Task: estimate the ML-HSE result for MgSiO3 (magnesium metasilicate) (space group No. 148).
Answer: ε_inf 3.0